Surrogate-model predictions

In interstitial with charge +3 in ZnSe (F-43m) (zinc-blende) was studied in ML-predicted HSE06, where its rate-limiting migration barrier equals 1.3 eV.
Within ML-r2SCAN, Mg_Zr + V_Zr complex with charge -6 in ZrO2 (P42/nmc) (tetragonal) is found to have a long-range migration barrier of 2.63 eV.